Surrogate-model predictions

estimated HSE06 predicts that a single N atom replacing O paired with a single Mo atom replacing Zr at nearest-neighbour distance in monoclinic ZrO2 has a complex binding energy with E_F at mid-gap of 1.26 eV. ML-predicted HSE06 predicts that Sc on Zr's site next to a vacancy of O in Hf0.5Zr0.5O2 in hafnia's polar orthorhombic form, with Hf and Zr in alternate (001) planes has a neutral-state association energy of 3.56 eV. ML-HSE06 predicts that the nearest-neighbour configuration of one Sn atom in place of a host C atom and I substituting for C in 4H-SiC [P63mc] has a E_B (neutral) of -0.01 eV. ML-predicted HSE06 gives Li on Al's site next to a vacancy of O in α-Al2O3 a neutral complex dissociation energy of 7.49 eV. ML-predicted HSE06 gives Ge on Mo's site next to Li on Mo's site in molybdenite (MoS2) [P63/mmc] an energy lowering upon pairing, Ge_Mo(-1) + Li_Mo(-2) → Ge_Mo–Li_Mo(-3) of 0.01 eV. surrogate HSE06 predicts that nitrogen replacing a silicon atom beside substitutional magnesium on the silicon sublattice in beta-Si3N4 [P63/m] has a binding energy (positive if they attract) (Mg_Si(-2) + N_Si(-2) → Mg_Si–N_Si(-4)) of -0.98 eV. surrogate HSE06 gives B on the Ga sublattice in the first coordination shell of interstitial N in 3C-GaP a fixed-charge binding energy for B_Ga(0) + N_i(+1) → B_Ga–N_i(+1) of 0.77 eV. ML-predicted HSE06 gives Na at a site normally held by Ge in the first coordination shell of one Ge atom in an interstitial position in germanium a charge-conserving binding energy for Na_Ge(-1) + Ge_i(+2) → Na_Ge–Ge_i(+1) of 2.72 eV. surrogate HSE06 gives a complex of F at an O site and a Cr atom at an interstitial site in wurtzite ZnO a binding energy (positive if they attract) (Fermi level at the conduction band's bottom) of 0.1 eV. estimated HSE06 predicts that the Al_Si-F_i pair in zinc-blende SiGe (an ordered alloy) has a binding energy (positive if they attract) (between neutral defects) of 1.36 eV. estimated HSE06 gives a nearest-neighbor pair of calcium replacing a copper atom and boron on the copper site in cuprite Cu2O a binding energy (positive if they attract) (Fermi level at mid-gap) of 0.33 eV. ML-predicted HSE06 predicts that the first-neighbour pair formed by Ga at a site normally held by As and the Mg-on-Ga substitution in zinc-blende GaAs [F-43m] has an association energy for Ga_As(+1) + Mg_Ga(-1) → Ga_As–Mg_Ga(0) of 0.71 eV. estimated HSE06 predicts that Na at a site normally held by Hf next to Na occupying one Hf site in monoclinic HfO2 [P21/c] has a binding energy, neutral complex from neutral partners of 1.2 eV. surrogate HSE06 predicts that the Ti_Ga-H_i complex in In0.5Ga0.5As, with In and Ga in alternate (001) planes (the real alloy is mostly random) has a Fermi-level-dependent binding energy at the conduction band's bottom of 0.08 eV. estimated HSE06 gives As on Si's site next to K on Si's site in α-quartz SiO2 a complex binding energy, As_Si(+1) + K_Si(-3) → As_Si–K_Si(-2) of 3.25 eV. surrogate HSE06 predicts that the Y monovacancy as a nearest neighbour of one Ti atom in place of a host Y atom in cubic Y2O3 has an energy released by the reaction Ti_Y(+1) + v_Y(0) → Ti_Y–v_Y(+1) of 0.84 eV. ML-estimated HSE06 gives the Mo_In substitutional defect and substitutional Zn on the In site on neighbouring sites in zinc-blende InP a binding energy of the 0 complex of 0.31 eV. estimated HSE06 gives a Fe_i interstitial beside a Fe atom at an interstitial site in wurtzite AlN a binding energy (positive if they attract) (Fe_i(+1) + Fe_i(+2) → Fe_i–Fe_i(+3)) of -0.73 eV. ML-estimated HSE06 predicts that P on N's site next to Y on B's site in bulk hexagonal BN has a reaction energy gain for P_N(0) + Y_B(0) → P_N–Y_B(0) of 0.26 eV. ML-predicted HSE06 predicts that one Cr atom in an interstitial position immediately neighbouring a vacancy left by a missing O atom in hexagonal La2O3 has a complex binding energy, v_O(+2) + Cr_i(+1) → v_O–Cr_i(+3) of 0.18 eV. ML-HSE06 predicts that Ca on La's site next to interstitial Co in rhombohedral perovskite LaAlO3 has a binding energy for E_F pinned at mid-gap of 0.61 eV. ML-predicted HSE06 gives a Cl atom occupying an O site paired with La replacing a Hf atom in hafnon, HfSiO4 a binding energy when E_F lies at mid-gap of 0.62 eV. ML-estimated HSE06 predicts that a nearest-neighbor pair of Be replacing a Si atom and substitutional Au on the Si sublattice in silicon has a binding energy (positive if they attract) (Au_Si(0) + Be_Si(-2) → Au_Si–Be_Si(-2)) of 0.54 eV. estimated HSE06 predicts that the 1NN complex of Ca on the Si sublattice with the H_i defect in orthorhombic Si2N2O has a reaction energy gain for Ca_Si(-2) + H_i(-1) → Ca_Si–H_i(-3) of -0.82 eV.